Estimated by a model fitted to DFT

At the ML-r2SCAN+rVV10 level, the CsCl-type TmTl(100)/tetragonal CaO2(001) interface (remark: this method failed a lab check: work of separation) shows an interfacial work of separation of 6.7 J m⁻².
According to ML-r2SCAN+rVV10, the orthorhombic Pt3Ge2(100)/orthorhombic MgGeN2(100) interface (remark: this method failed a lab check: work of separation) has an interfacial work of separation of 2.29 J m⁻².
According to ML-r2SCAN+rVV10, Al(111)/Ta2O5(100) (remark: this method failed a lab check: a work of adhesion's change between two substrates) has an interfacial work of separation of 0.97 J m⁻².
According to ML-r2SCAN+rVV10, the orthorhombic BaCO3(001)/SiC(111)B [F-43m] interface has an interfacial work of separation of 1.38 J m⁻².
According to ML-r2SCAN+rVV10, the hexagonal BaAgP(10-10)/tetragonal AcOBr(001) interface has an interfacial work of separation of 0.35 J m⁻².
At the ML-r2SCAN+rVV10 level, Fm-3m Ni(100) on I4/mmm Sr2ZnN2(001) (remark: this method failed a lab check: work of separation) shows an interfacial work of separation of 1.16 J m⁻².
At the ML-r2SCAN+rVV10 level, the bcc Li(110)/trigonal SiO2(10-10) interface (remark: this method failed a lab check: work of separation) shows an interfacial work of separation of 3.33 J m⁻².
At the ML-r2SCAN+rVV10 level, Co(0001)/C49-structured TiSi2(010) (remark: this method has passed no lab check, and failed one on pairs that react) shows an interfacial work of separation of 4.05 J m⁻².
At the ML-r2SCAN+rVV10 level, the δ-Ni2Si(101)/orthorhombic CaH2(001) interface (remark: this method failed a lab check: work of separation) shows an interfacial work of separation of 1.54 J m⁻².
At the ML-r2SCAN+rVV10 level, P21/c ZrO2(111) on I41/a CaZnF4(112) shows an interfacial work of separation of 1.26 J m⁻².
According to ML-r2SCAN+rVV10, the cubic Pd13Te3(100)/zinc-blende ZnTe(100) interface (remark: this method failed a lab check: work of separation) has an interfacial work of separation of 1.57 J m⁻².
According to ML-r2SCAN+rVV10, the orthorhombic PtSi(011)/cubic YPt3(100) interface has an interfacial work of separation of 3.99 J m⁻².
At the ML-r2SCAN+rVV10 level, the tetragonal Ni2B(101)/tetragonal NbPd3(001) interface shows an interfacial work of separation of 4.48 J m⁻².
At the ML-r2SCAN+rVV10 level, the hexagonal LaCu2(10-11)/scheelite-type CaZnF4(001) interface (remark: this method failed a lab check: work of separation) shows an interfacial work of separation of 1.31 J m⁻².
At the ML-r2SCAN+rVV10 level, the C15 ScNi2(111)/tetragonal InGaAs2(001) [zincblende (100)] interface (remark: this method failed a lab check: work of separation) shows an interfacial work of separation of 2.71 J m⁻².
According to ML-r2SCAN+rVV10, the orthorhombic PtGe2(110)/rhombohedral Sb(0001) interface has an interfacial work of separation of 0.52 J m⁻².